Surrogate-model predictions for possibly hypothetical materials

ML-r2SCAN+rVV10 run on a-(P2O5)0.241(ZrO2)0.44(Ga2O3)0.177(GeO2)0.142 (remark: a learned potential made the glass) finished: Young's modulus = 75 GPa
ML-r2SCAN+rVV10 run on amorphous B64Si36 oxynitride with 71% N (remark: a learned potential made the glass) finished: Young's modulus = 135 GPa
ML-r2SCAN+rVV10 run on a-(In2O3)0.298(ZnO)0.312(SnO2)0.27(Al2O3)0.121 (remark: a learned potential made the glass) finished: Young's modulus = 114 GPa
ML-r2SCAN+rVV10 run on a-(P2O5)0.317(SiO2)0.561(Al2O3)0.122 (remark: a learned potential made the glass) finished: Young's modulus = 60 GPa
ML-r2SCAN+rVV10 run on amorphous Ge28Te15In57 (remark: a learned potential made the glass) finished: Young's modulus = 43 GPa
ML-r2SCAN+rVV10 run on a-(Ta2O5)0.361(SnO2)0.463(TiO2)0.177 (remark: a learned potential made the glass) finished: Young's modulus = 105 GPa
ML-r2SCAN+rVV10 run on a-(SnO2)0.433(HfO2)0.289(Ga2O3)0.111(ZnO)0.167 (remark: a learned potential made the glass) finished: Young's modulus = 128 GPa
ML-r2SCAN+rVV10 run on a-Hf19Si12Te37Se32 (at.%) (remark: a learned potential made the glass) finished: Young's modulus = 24 GPa